K2CeScTe10Se2 (P21) by ML-r2SCAN+rVV10 shifted to the HSE06 gap → Δn(λ → ∞) 0.78
ThCs2IBr5 (I4mm) by ML-r2SCAN+rVV10 shifted to the HSE06 gap → Δn(λ → ∞) 0.0177
Fr4NaLaGaCuTe6 (P-1) by ML-r2SCAN+rVV10 shifted to the HSE06 gap → Δn(λ → ∞) 0.114
MgSe2 (I41/amd) by ML-r2SCAN+rVV10 shifted to the HSE06 gap → Δn(λ → ∞) 0.40
Cs2IF (P4/nmm) by ML-r2SCAN+rVV10 shifted to the HSE06 gap → Δn(λ → ∞) 0.0130
BiPrO3 (R3c) by ML-r2SCAN shifted to the HSE06 gap → Δn(λ → ∞) 0.045
C13H12Cl2LaN3O3 (P-1) by ML-r2SCAN+rVV10 shifted to the HSE06 gap → Δn(λ → ∞) 0.34
Bi2TiCs2 (Ibam) by ML-r2SCAN+rVV10 shifted to the HSE06 gap → Δn(λ → ∞) 0.93
K3Li12H3C2Cl18 (P-1) by ML-r2SCAN+rVV10 shifted to the HSE06 gap → Δn(λ → ∞) 0.0263
LaVO3 (Pnma) by ML-r2SCAN+U shifted to the HSE06 gap → Δn(λ → ∞) 0.071
Tl5SiO5H (C2/m) by ML-r2SCAN shifted to the HSE06 gap → Δn(λ → ∞) 0.080
C8H6BrNS2 (P21) by ML-r2SCAN+rVV10 shifted to the HSE06 gap → Δn(λ → ∞) 0.35
zinc phosphate (C2/m) by ML-r2SCAN shifted to the HSE06 gap → Δn(λ → ∞) 0.036
Ge6H3O2PCl2 (P-1) by ML-r2SCAN+rVV10 shifted to the HSE06 gap → Δn(λ → ∞) 0.206
CdMgGe2P4 (I-4) by ML-r2SCAN shifted to the HSE06 gap → Δn(λ → ∞) 0.029
InRb2Br3 (C2/c) by ML-r2SCAN+rVV10 shifted to the HSE06 gap → Δn(λ → ∞) 0.060
C24H20W6O2 (P-1) by ML-r2SCAN+rVV10 shifted to the HSE06 gap → Δn(λ → ∞) 0.32
PdMgBi2O6 (R3) by ML-r2SCAN shifted to the HSE06 gap with spin–orbit coupling → Δn(λ → ∞) 0.079
SrCrReO6 (P312) by ML-r2SCAN+U shifted to the HSE06 gap → Δn(λ → ∞) 0.193
SnPbCl4 (P21/c) by ML-r2SCAN shifted to the HSE06 gap with spin–orbit coupling → Δn(λ → ∞) 0.050
NiMgKF6 (Imma) by ML-r2SCAN+U shifted to the HSE06 gap → Δn(λ → ∞) 0.086
AgNaRb2S2 (Ibam) by ML-r2SCAN+rVV10 shifted to the HSE06 gap → Δn(λ → ∞) 0.033
K2Rh2GeSe6 (C2/m) by ML-r2SCAN shifted to the HSE06 gap → Δn(λ → ∞) 0.54
WSc2Sr2RaO9 (I4/mmm) by ML-r2SCAN shifted to the HSE06 gap → Δn(λ → ∞) 0.0084
Ni3(CoO3)2 (Pnnm) by ML-r2SCAN+U shifted to the HSE06 gap → Δn(λ → ∞) 0.058
BaB2Te2Se6 (P-1) by ML-r2SCAN+rVV10 shifted to the HSE06 gap → Δn(λ → ∞) 1.48
Ga4Sb6S18 (C2) by ML-r2SCAN+rVV10 shifted to the HSE06 gap → Δn(λ → ∞) 0.28
Ta2LaRb3O8 (P2) by ML-r2SCAN shifted to the HSE06 gap → Δn(λ → ∞) 0.045
Rb6PbBr8 (R-3) by ML-r2SCAN+rVV10 shifted to the HSE06 gap → Δn(λ → ∞) 0.0044
InYO2 (R3m) by ML-r2SCAN+U shifted to the HSE06 gap → Δn(λ → ∞) 0.184
CeLi2SbSe4 (P2/m) by ML-r2SCAN shifted to the HSE06 gap → Δn(λ → ∞) 0.155
MoHfIn2O8 (Cmmm) by ML-r2SCAN shifted to the HSE06 gap → Δn(λ → ∞) 0.224